In place of calculations or measurements, all entries below give a machine-learned model's estimate of what the named method would yield. Some random noise has been added.

Method: ML-r²SCAN; property: dopant segregation energy (positive if the dopant prefers the semiconductor interior to every interface site); structure: TiNi₃ on Si(111) with the chlorine interstitial at the interface (remark: an idealized interface); value: about -4.2 eV.
ML-r²SCAN puts the segregation energy (negative when the best interface site is more stable than a site inside the semiconductor) for beryllium on a host lattice site located at the Ge(110)/NiSi boundary (remark: an idealized interface) at about -0.7 eV.
The table lists the ML-HSE06 trapping energy (energy released when the neutral cluster binds one more neutral interstitial) for a single scandium interstitial trapped by a vacancy with three S on neighbouring lattice sites in diamond cubic Si (#227) as 2.82 eV.
For reference, the ML-HSE06 stepwise interstitial binding energy for a single cobalt interstitial attached to a cluster of one Al substituted next to a vacancy in diamond cubic Si (Fd-3m) (remark: all defects neutral) is about 3.11 eV.
Here the work of separation for ScPO₄(100) coated with Co(0001), with carbon at a dose of 1.2e15 cm^-2 at the boundary (remark: not checked against measurements) is given by ML-r²SCAN as about 0.41 J m-2.
The value we adopt for the ML-HSE06 binding energy (positive if bound) for neutral defects of substitutional Sr on the Ga site neighboring substitutional C on the O site (Sr_{Ga}–C_{O}) in monoclinic Ga2O3 is 0.8 eV.
[ML-HSE06] The E_bind (positive means attraction) for neutral defects for a complex of a barium-for-silicon substitution and a gold-for-germanium substitution (BaSi–AuGe) in zinc-blende SiGe (alloy with ordered site occupancy) is 1.78 eV.
Going by ML-r²SCAN, the segregation energy (minimum dopant energy over interface sites minus its energy within the semiconductor) for carbon at an interstitial site at the junction of V₃Ge and SiGe(100) (remark: an idealized interface) should be -3.2 eV.
The segregation energy per atom (most stable interface position minus a position inside the semiconductor) that ML-r²SCAN assigns to indium occupying one Si site located at the Si(110)/Pd₂Ga boundary (remark: an idealized interface) is -1.70 eV.
With ML-r²SCAN, the segregation energy (final minus initial energy as the dopant leaves the semiconductor interior for the best interface site) for nitrogen substituting for Si at the interface that Si(100) forms with Ti₂Pd₃ (remark: an idealized interface) is -2.67 eV.
Note on a vacancy of O next to Ta on Ti's site in rutile TiO2 (P42/mnm): E_b for neutral defects (energy cost of separating the pair) with ML-HSE06 is -0.5 eV.
Evaluating the binding energy of the complex (positive = bound) for neutral pair from neutral constituents for a complex of chromium on the aluminum site and the platinum interstitial in alpha-Al2O3 with ML-HSE06 gives about 2.05 eV.
